These calculated values have been blurred a little, so none is exact

| compound | case | theory | remark | result |
|---|---|---|---|---|
| rock-salt magnesium monoxide | complex formed by a Ti dopant on a Mg site and a missing O atom | approximate HSE06 | Ti_Mg–v_O(+4) may not be converged | trap level E_t − E_v (+3/+4) 1.79 eV |
| monoclinic zirconium oxide | complex formed by a Ge dopant on a Zr site and a Sc dopant on a Zr site | approximate HSE06 | - | trap level E_t − E_v (−3/−1) 3.82 eV |